Surrogate-model predictions for real and hypothetical materials (not simulated directly).

ordered ZnI0.5Br2.5 in No. 5; ML-DFT-r2SCAN; m_h*: 3.03 m0
AgCd2AlS4 in No. 121, Mg at the S position (Mg(S)); ML-DFT-HSE06 (remark: further charges may be stable); (+1/0) level relative to the valence band maximum: 1.82 eV
film of zirconium monosulfide (001) on tungsten diselenide (0001); ML-r²SCAN+rVV10 with HSE06 band edges (remark: this method failed a lab check); n-type SBH: 0.31 eV
(010) lithium selenogallate surface in No. 26; ML-r²SCAN+rVV10; VBM depth below vacuum: 5.60 eV